Output of a DFT surrogate (not calculations)

With ML-r2SCAN meta-GGA, we obtain for Rh2Y3Sr2 (C2/m, no. 12) a quasi-static Q_LSPR (−ε_1/ε_2) at 633 nm of 0.2.

With ML-r2SCAN meta-GGA, we obtain for Ba3NiSi3 (C2/m) a quasi-static Q_LSPR (−ε_1/ε_2) at 633 nm of 0.0.

Calculations on LaCaN4 (C2, no. 5) with ML-r2SCAN meta-GGA yield a quasi-static Q_LSPR (−ε_1/ε_2) at 633 nm of 3.3.

With ML-r2SCAN meta-GGA, we obtain for Al2Ga9Sr3 (Immm, no. 71) a quasi-static Q_LSPR (−ε_1/ε_2) at 633 nm of 0.1.

With ML-r2SCAN meta-GGA, we obtain for Pd6BaGe12 (R-3m, no. 166) a quasi-static Q_LSPR (−ε_1/ε_2) at 633 nm of 0.1.

With ML-r2SCAN meta-GGA, we obtain for Ca2Hf2Sc5GaNi2 (Cmmm) a quasi-static Q_LSPR (−ε_1/ε_2) at 633 nm of 0.1.

Calculations on In4Ti5La (P4/mmm, no. 123) with ML-r2SCAN meta-GGA yield a quasi-static Q_LSPR (−ε_1/ε_2) at 633 nm of 0.0.

Calculations on HgIrNi2 (Cmmm, no. 65) with ML-r2SCAN meta-GGA yield a quasi-static Q_LSPR (−ε_1/ε_2) at 633 nm of 0.5.

Calculations on V6PtSn (Pm-3) with ML-r2SCAN meta-GGA yield a quasi-static Q_LSPR (−ε_1/ε_2) at 633 nm of 0.1.

With ML-r2SCAN meta-GGA, we obtain for LaIr4Ge6 (I-42m) a quasi-static Q_LSPR (−ε_1/ε_2) at 633 nm of 0.0.

With ML-r2SCAN meta-GGA, we obtain for Li2Ir3Mg (P6/mmm, no. 191) a quasi-static Q_LSPR (−ε_1/ε_2) at 633 nm of 0.4.

Calculations on Mg2ZnPt6 (Pm, no. 6) with ML-r2SCAN meta-GGA yield a quasi-static Q_LSPR (−ε_1/ε_2) at 633 nm of 0.3.

With ML-r2SCAN meta-GGA, we obtain for Al2Pd6P (P42_12, no. 90) a quasi-static Q_LSPR (−ε_1/ε_2) at 633 nm of 0.2.

Calculations on AlIn5Nb (Cmcm, no. 63) with ML-r2SCAN meta-GGA yield a quasi-static Q_LSPR (−ε_1/ε_2) at 633 nm of 0.1.

Calculations on GaSc4La2Ge (Pmma, no. 51) with ML-r2SCAN meta-GGA yield a quasi-static Q_LSPR (−ε_1/ε_2) at 633 nm of 0.1.

With ML-r2SCAN meta-GGA, we obtain for CaZn3Al2 (Cmmm) a quasi-static Q_LSPR (−ε_1/ε_2) at 633 nm of 0.2.

Calculations on SnAu8 (Immm, no. 71) with ML-r2SCAN meta-GGA yield a quasi-static Q_LSPR (−ε_1/ε_2) at 633 nm of 1.7.

With ML-r2SCAN meta-GGA, we obtain for Ru2IrTa2Gd4 (Cmmm, no. 65) a quasi-static Q_LSPR (−ε_1/ε_2) at 633 nm of 0.0.

Calculations on GaAg2La (Pnma, no. 62) with ML-r2SCAN meta-GGA yield a quasi-static Q_LSPR (−ε_1/ε_2) at 633 nm of 0.2.

Calculations on Cu3Ga10Al4Ge (Cmcm, no. 63) with ML-r2SCAN meta-GGA yield a quasi-static Q_LSPR (−ε_1/ε_2) at 633 nm of 0.8.

With ML-r2SCAN meta-GGA, we obtain for Ni3Co2Si5 (Cmc2_1, no. 36) a quasi-static Q_LSPR (−ε_1/ε_2) at 633 nm of 0.0.

With ML-r2SCAN meta-GGA, we obtain for Zn2TaHf3 (P4/mmm, no. 123) a quasi-static Q_LSPR (−ε_1/ε_2) at 633 nm of 0.0.

With ML-r2SCAN meta-GGA, we obtain for Ga3Ca2 (Immm, no. 71) a quasi-static Q_LSPR (−ε_1/ε_2) at 633 nm of 0.1.

With ML-r2SCAN meta-GGA, we obtain for GaSc3 (P6_3/mmc, no. 194) a quasi-static Q_LSPR (−ε_1/ε_2) at 633 nm of 0.1.

Calculations on InCuCa4 (C2/c, no. 15) with ML-r2SCAN meta-GGA yield a quasi-static Q_LSPR (−ε_1/ε_2) at 633 nm of 1.1.

With ML-r2SCAN meta-GGA, we obtain for CaPt3Ga2 (P6/mmm) a quasi-static Q_LSPR (−ε_1/ε_2) at 633 nm of 0.6.

Calculations on MgF2Sn2 (Pmmn, no. 59) with ML-r2SCAN meta-GGA yield a quasi-static Q_LSPR (−ε_1/ε_2) at 633 nm of 0.5.

Calculations on Pd7YAs2 (I4/mmm, no. 139) with ML-r2SCAN meta-GGA yield a quasi-static Q_LSPR (−ε_1/ε_2) at 633 nm of 0.0.

Calculations on Ru2EuAs2 (I4/mmm, no. 139) with ML-r2SCAN meta-GGA yield a quasi-static Q_LSPR (−ε_1/ε_2) at 633 nm of 0.0.

With ML-r2SCAN meta-GGA, we obtain for Mg4In4Cu3Ni (R3m, no. 160) a quasi-static Q_LSPR (−ε_1/ε_2) at 633 nm of 0.7.

Calculations on BiRhCa4 (C2/c, no. 15) with ML-r2SCAN meta-GGA yield a quasi-static Q_LSPR (−ε_1/ε_2) at 633 nm of 0.0.

With ML-r2SCAN meta-GGA, we obtain for LaAu2Si3 (I4/mmm) a quasi-static Q_LSPR (−ε_1/ε_2) at 633 nm of 0.0.